formula & method & remark & result \\
\hline
NaSbO$_3$–PbSnO$_3$ heterointerface, pseudomorphic on Sr$_{0.5}$Pb$_{0.5}$SnO$_3$(001) & an ML model of a dielectric-dependent hybrid with spin–orbit coupling & this method failed a lab check & E$_v$(NaSbO$_3$) - E$_v$(PbSnO$_3$) -0.99 eV \\
Ba0.5Pb0.5SnO3/YAlO3 on KTaO3(001) & an ML model of a dielectric-dependent hybrid with spin–orbit coupling & this method failed a lab check & E$_v$(Ba$_{0.5}$Pb$_{0.5}$SnO$_3$) - E$_v$(YAlO$_3$) 0.27 eV \\